Machine-learning estimates, not calculations

| formula | functional | work of interfacial separation [J/m^2] |
|---|---|---|
| hexagonal Co(0001) on top of trigonal Co2AlSi2(0001) | surrogate r²SCAN+rVV10 | 3.7 |